{"compound": "triclinic Mg4AlBP2N8", "space_group": "P1", "system": "silver interstitial", "method": "an ML model of the study of a defect (r²SCAN, against HSE06's band edges, with one trapped carrier's self-interaction removed)", "remark": "further charges may be stable", "defect's formation energy in mid-gap, under the growth that favours it [eV]": 5.35}
{"compound": "BaSrY2S5", "space_group": "Pbam", "system": "Ti on Y's site", "method": "an ML model of the study of a defect (r²SCAN+rVV10, against HSE06's band edges)", "remark": "further charges may be stable", "defect's formation energy in mid-gap, under the growth that favours it [eV]": 0.36}
{"compound": "tetragonal barium hafnium oxide (Ba4Hf3O10)", "space_group": "I4/mmm", "system": "lanthanum substitutional on barium, under the most favorable growth conditions for the defect", "method": "ML-r²SCAN with HSE06 band edges", "remark": "further charges may be stable", "formation energy with Fermi level in mid gap [eV]": -1.20}
{"compound": "orthorhombic samarium bismuth oxide (SmBiO3)", "space_group": "Pnma", "system": "nitrogen substitutional on oxygen, under the most favorable growth conditions for the defect", "method": "ML-r²SCAN with HSE06 band edges", "remark": "further charges may be stable", "formation energy with Fermi level in mid gap [eV]": 2.80}
{"compound": "tetragonal MgAl2GeN4", "space_group": "I-42m", "system": "iron substitutional on germanium, under the most favorable growth conditions for the defect", "method": "ML-r²SCAN with HSE06 band edges", "remark": "further charges may be stable", "formation energy with Fermi level in mid gap [eV]": 2.00}
{"compound": "Ge2TeS6", "space_group": "C2221", "system": "Ni on Ge's site, in the growth that favours it most", "method": "ML-r²SCAN+rVV10 with HSE06 band edges", "remark": "further charges may be stable", "formation energy with Fermi level in mid gap [eV]": 1.28}
{"compound": "monoclinic aluminum telluride (Al2Te5)", "space_group": "C2/m", "system": "antimony substitutional on tellurium, under the most favorable growth conditions for the defect", "method": "ML-r²SCAN+rVV10 with HSE06 band edges", "remark": "further charges may be stable", "formation energy with Fermi level in mid gap [eV]": 0.74}
{"compound": "monoclinic strontium aluminum oxide (Sr3Al2O6)", "space_group": "Cm", "system": "interstitial aluminum, under the most favorable growth conditions for the defect", "method": "ML-r²SCAN with HSE06 band edges", "remark": "further charges may be stable", "formation energy with Fermi level in mid gap [eV]": 0.27}
{"compound": "rhombohedral AgBiP2Se6", "space_group": "R-3", "system": "chlorine substitutional on selenium, under the most favorable growth conditions for the defect", "method": "ML-r²SCAN+rVV10 with HSE06 band edges", "remark": "further charges may be stable", "formation energy with Fermi level in mid gap [eV]": 0.94}
{"compound": "K2ZrTi3O9", "space_group": "P63/m", "system": "Nb on Ti's site, in the growth that favours it most", "method": "ML-r²SCAN with HSE06 band edges", "remark": "further charges may be stable", "formation energy with Fermi level in mid gap [eV]": -0.43}
{"compound": "barite (BaSO4)", "system": "lithium interstitial, under the most favorable growth conditions for the defect", "method": "ML-r²SCAN with HSE06 band edges", "remark": "further charges may be stable", "formation energy with Fermi level in mid gap [eV]": 0.92}
{"compound": "orthorhombic Zn2GeO4", "space_group": "Pnma", "system": "gold interstitial", "method": "an ML model of the study of a defect (r²SCAN, against HSE06's band edges)", "remark": "further charges may be stable", "defect's formation energy in mid-gap, under the growth that favours it [eV]": 1.90}
{"compound": "Bi2Se3", "space_group": "R-3m", "system": "Tm on Bi's site, in the growth that favours it most", "method": "ML-r²SCAN+rVV10 with HSE06 band edges", "remark": "further charges may be stable", "formation energy with Fermi level in mid gap [eV]": 0.16}
{"compound": "tetragonal zinc fluoride (ZnF2)", "space_group": "P4_2/mnm", "system": "lithium substitutional on zinc, under the most favorable growth conditions for the defect", "method": "ML-r²SCAN with HSE06 band edges", "remark": "further charges may be stable", "formation energy with Fermi level in mid gap [eV]": -0.45}
{"compound": "orthorhombic BiTaO4", "system": "scandium interstitial", "method": "an ML model of the study of a defect (r²SCAN, against HSE06's band edges)", "remark": "further charges may be stable", "defect's formation energy in mid-gap, under the growth that favours it [eV]": 1.31}
{"compound": "rhombohedral zinc tin fluoride (ZnSnF6)", "space_group": "R-3", "system": "chlorine interstitial, under the most favorable growth conditions for the defect", "method": "ML-r²SCAN with HSE06 band edges", "remark": "further charges may be stable", "formation energy with Fermi level in mid gap [eV]": 3.33}